Estimated by a model fitted to DFT

Task: estimate the surrogate r2SCAN+rVV10 result for CeO2(111) with a La(001) overlayer (remark: this method failed a lab check: a work of adhesion's change between two substrates).
Answer: work of separation 2.35 J/m²

Q: What does surrogate r2SCAN+rVV10 give for the PdHg(101) [P4/mmm]/RbLuS2(10-11) [R-3m] interface (remark: this method failed a lab check: work of separation)?
A: The work of separation is 0.48 J/m².

Q: What does surrogate r2SCAN+rVV10 give for the Cu3Sn(001) [Pmmn]/Ti2O(01-11) [P-3m1] interface?
A: The work of separation is 2.52 J/m².

Q: What does surrogate r2SCAN+rVV10 give for Si-terminated RuSi(111) with a Ca(001) overlayer (remark: this method has passed no lab check, and failed one on pairs that react)?
A: The work of separation is 2.86 J/m².